Surrogate-model predictions for materials that may not exist (not first-principles results).

formula & symmetry & case & theory & result \\
\hline
cubic Mn$_{4}$Be$_{3}$Ge$_{3}$O$_{12}$Se & P-43n & - & ML-r2SCAN+U and HSE06 & static dielectric constant 7.0 \\
orthorhombic AuGe & Pnma & (011) surface & ML-r²SCAN & adsorption energy of H by r2SCAN 0.03 eV \\